Estimates from a network trained on simulations for materials that may not exist

VCr₄Sb₃S₁₆ (I-42d, tetragonal)
functional: ML-r2SCAN+U
energy gain of the FM state over the most stable alternative spin configuration: -3 meV per magnetic atom